# Machine-learning estimates

Calculations on BaTb4Ni7Sn4 (space group P3m1, trigonal) with ML-r²SCAN yield an E_f of -0.5 eV atom⁻¹.
Calculations on β-Al0.75In1.25O3/β-In0.25Ga1.75O3 on β-Lu2O3(010) with an ML model of a dielectric-dependent hybrid + SOC (remark: this method failed a lab check) yield a conduction band offset ΔE_c (positive if lower in β-Al0.75In1.25O3) of 0.1 eV.